Estimates, from a fitted model

The room-temperature ML-estimated band gap of Na5Se2.08S0.92 is 2.59 electron volts. The room-temperature ML-estimated band gap of RbMgAsSe3 is 1.96 electron volts. The room-temperature ML-estimated characteristic Debye temperature of Ta2V3.36Si0.64 (tantalum vanadium silicide) is 378 kelvin. The room-temperature ML-estimated characteristic Debye temperature of NaRuP (sodium ruthenium phosphide) is 307 kelvin. The room-temperature ML-estimated volume modulus of FeRhSe (iron rhodium selenide) is 274 GPa. The room-temperature ML-estimated band gap of Ba2Hf2Cd5Se6S5 is 1.55 electron volts. The room-temperature ML-estimated ion-clamped dielectric constant of Pb0.7In0.3Te (lead indium telluride) is 25.3. The room-temperature ML-estimated highest phonon frequency of SrTa6O16 (strontium tantalum oxide) is 910 cm⁻¹. The room-temperature ML-estimated formation enthalpy of Si3N5 (No. 140) is -0.92 eV/atom. The room-temperature ML-estimated mean atomic volume of Rb3LuP2O8 is 16.5 Å³. The room-temperature ML-estimated lattice constant a of Te3As2S2 (No. 120) is 9.49 Å. The room-temperature ML-estimated indentation hardness of the Cu-Rh-Pd-V compound Cu3Rh3Pd3V is 3.16 GPa. The room-temperature ML-estimated volume modulus of SnBrF is 16.3 GPa. The room-temperature ML-estimated characteristic Debye temperature of SmYP2O8 is 549 kelvin. The room-temperature ML-estimated band gap of InAsSe4 is 1.57 electron volts. The room-temperature ML-estimated Young modulus of Zr0.06Ti0.94B2 is 601 gigapascals.